This document contains no calculations or measurements, only machine-learned estimates of what each named method would give. Some random noise has been added.

According to surrogate HSE, the complex binding energy for neutral pair from neutral constituents (positive = bound) for Ga on In's site next to Pt on In's site in bixbyite In2O3 (Ia-3) equals -0.6 eV.
Based on surrogate HSE, the trap binding energy (last interstitial only, all species neutral, positive if trapped) for Ge containing a single Zr interstitial attached to a vacancy whose nearest neighbours include two In is estimated at 2.4 eV.
The binding energy (positive if they attract) (between neutral defects) for Mg on Zn's site next to interstitial N in zinc-blende ZnS (F-43m), according to surrogate HSE, is 0.49 eV.
Going by surrogate r²SCAN, the segregation energy for the Sb_Si substitutional defect at the plane of contact between Al and Si(110) (remark: an idealized interface) should be -1.4 eV.
For the binding energy (positive if they attract) (between neutral defects) of C on O's site next to Fe on Zr's site in ZrSiO4 (I41/amd), surrogate HSE yields about 3.5 eV.
System: a Moᵢ-C(In) pair in InP (indium phosphide); functional: surrogate HSE; binding energy (positive if they attract) (between neutral defects): about 4.00 eV.
The surrogate HSE binding energy of the complex (neutral pair from neutral constituents, isolated defects minus complex) for the manganese–nitrogen complex (Mn_{La}–N_{O}) in hexagonal La2O3 is about 1.8 eV.
Evaluating the relaxed separation work (lower of the values for leaving the impurity on the film or on the substrate) for Ce(111) deposited over Mg at 1/3 monolayer coverage on C54-type TiSi₂(111) (remark: this method has passed no lab check, and failed one on pairs that react) with surrogate r2SCAN+rVV10 gives about 2.6 J/m2.
With exchange and correlation described by surrogate r²SCAN, the energy of segregation (dopant at the optimal interface site minus dopant in the semiconductor) for Ge occupying one Si site at the interface between a-Zn₀.₇Zr₀.₃O₁.₃ and Si(100) (remark: an idealized interface; a learned potential made the glass) is 0.0 eV.
When a vacancy decorated with one Mg and three Ga on adjacent substitutional sites in elemental silicon is treated with surrogate HSE, the total complex binding energy (summed formation energies of the neutral constituents minus that of the neutral cluster) is 6.11 eV.
Surrogate r2SCAN+rVV10 puts the relaxed film-substrate work of separation for W(110) on NaF(001) with O at 14.4 atoms per nm² where the two meet (remark: this method failed a lab check: a work of adhesion's change between two substrates) at 0.46 J/m2.
For reference, the surrogate r²SCAN segregation energy (negative when the best interface site is more stable than a site inside the semiconductor) for interstitial Pt at the buried interface of Gd₃Si₅-covered SiGe(110) (remark: an idealized interface) is -3.27 eV.
Q: What is the surrogate HSE binding energy (positive if they attract) (between neutral defects) for a complex of the Ru interstitial and substitutional Fe on the Si site (Ru_i–Fe_Si) in zincblende SiGe (an ordered alloy)? A: 1.7 eV.
The surrogate HSE result for the E_bind (isolated defects minus complex) for neutral pair from neutral constituents of the Ta–N complex (Ta_i–N_Si) in zinc blende SiGe (F-43m, #216, ordered alloy structure) is 2.6 eV.
Next is the Ni(111)/Hf-ended SrHfO₃(101) junction incorporating 0.21 ML of Cl (remark: not checked against measurements), where surrogate r²SCAN puts the work of separation (relaxed, with the impurity staying on whichever surface gives the lower energy) at 0.2 J/m2.
Density functional theory with surrogate r²SCAN puts the relaxed separation work for Pt(111) on Ni₂B(101) with an amount of N equivalent to 1/3 ML where the two meet (remark: not checked against measurements) at 2.4 J/m2.
This section concerns an interface holding 5.5 C atoms per square nanometre between Pd(001) and bixbyite-type In₂O₃(110) (remark: not checked against measurements), whose relaxed work of separation (impurity left on the energetically preferred surface) in surrogate r²SCAN is about 1.0 J/m2.
